Machine-learning estimates, not calculations

Compound & Symmetry & System & Functional & Result \\
\hline
α-Al2O3 & R-3c & In on Al's site next to Y on Al's site & ML-predicted HSE06 & binding energy (positive if they attract) (Fermi level at the conduction band's bottom) 0.54 eV \\
wurtzite zinc monoxide & - & $\mathrm{Ge_{Zn}}$-$\mathrm{Cu_{i}}$ pair & surrogate HSE06 & binding energy (positive if they attract) (Ge_Zn(+2) + Cu_i(+1) → Ge_Zn–Cu_i(+3)) -0.94 eV \\
4H-carborundum & - & $\mathrm{P_{C}}$-$\mathrm{Se_{Si}}$ pair & ML-estimated HSE06 & binding energy (positive if they attract) (P_C(+1) + Se_Si(0) + e⁻ → P_C–Se_Si(0)) 0.9 eV \\
monoclinic zirconium(IV) oxide & - & $\mathrm{Ge_{Zr}}$-$\mathrm{In_{Zr}}$ pair & estimated HSE06 & binding energy (positive if they attract) (between neutral defects) 0.47 eV \\
2H-moly disulfide & - & $\mathrm{Nb_{Mo}}$-$\mathrm{N_{i}}$ pair & ML-predicted HSE06 & binding energy (positive if they attract) (between neutral defects) 1.33 eV \\
hafnon (hafnium(IV) silicate) & - & $\mathrm{Al_{Hf}}$-$\mathrm{Al_{Si}}$ pair & surrogate HSE06 & binding energy (positive if they attract) (Al_Hf(+1) + Al_Si(0) → Al_Hf–Al_Si(+1)) 1.02 eV \\
monoclinic hafnium(IV) oxide & P2$_{1}$/c, no. 14 & $\mathrm{Al_{Hf}}$-$\mathrm{O_{i}}$ pair & estimated HSE06 & binding energy (positive if they attract) (Al_Hf(-1) + O_i(-2) → Al_Hf–O_i(-3)) 0.03 eV \\
bixbyite In2O3 & Ia-3 & interstitial H next to interstitial H & ML-estimated HSE06 & binding energy (positive if they attract) (Fermi level at the conduction band's bottom) -0.28 eV \\
cubic diamond (carbon) & - & $\mathrm{Ag_{C}}$-$\mathrm{As_{C}}$ pair & estimated HSE06 & binding energy (positive if they attract) (Ag_C(-3) + As_C(+1) → Ag_C–As_C(-2)) 3.24 eV \\